Machine-learning estimates, not calculations

* P63/mmc Ru (10-10) grown on Fm-3m GeTe (100): surrogate r2SCAN+rVV10 (remark: this method failed a lab check: work of separation) work of separation W_sep 3.03 J/m²
* Ccce AuSn4(001) on Pnma SrY2O4(100): surrogate r2SCAN+rVV10 (remark: this method failed a lab check: work of separation) work of separation W_sep 0.85 J/m²
* Fm-3m TiC (100) grown on R-3m GeSb2Te4 (0001): surrogate r2SCAN+rVV10 (remark: this method failed a lab check: work of separation) work of separation W_sep 0.45 J/m²
* Al3Sc (111)/TiAl-terminated Ti3AlN (001): surrogate r2SCAN+rVV10 (remark: this method has passed no lab check, and failed one on pairs that react) work of separation W_sep 2.51 J/m²
* P4/nmm Ta2Se (001) grown on P212121 Ag2GeO3 (001): surrogate r2SCAN+rVV10 (remark: this method failed a lab check: work of separation) work of separation W_sep 0.74 J/m²
* Pnnm CuSe2 (010) grown on C2/c BiVO4 (010): surrogate r2SCAN+rVV10 (remark: this method failed a lab check: work of separation) work of separation W_sep 0.44 J/m²
* Pa-3 RuS2(100) on F-43m CdSe(110): surrogate r2SCAN+rVV10 work of separation W_sep 0.5 J/m²
* P-6m2 TaN (11-20) grown on I4/mcm CuAl2 (110): surrogate r2SCAN+rVV10 work of separation W_sep 3.16 J/m²
* P42/ncm AuI (001) grown on P-4m2 InGaAs2 (100) [zincblende (110)]: surrogate r2SCAN+rVV10 work of separation W_sep 0.22 J/m²
* P63/mmc Hf (0001) grown on R3m NiS (11-20): surrogate r2SCAN+rVV10 work of separation W_sep 3.81 J/m²
* P4/mmm MnAl (201) grown on I-43d Th3Sb4 (110): surrogate r2SCAN+rVV10 (remark: this method failed a lab check: work of separation) work of separation W_sep 2.12 J/m²
* I4/mcm Ta2Si(101) on Fm-3m Co2MnSi(211): surrogate r2SCAN+rVV10 work of separation W_sep 4.23 J/m²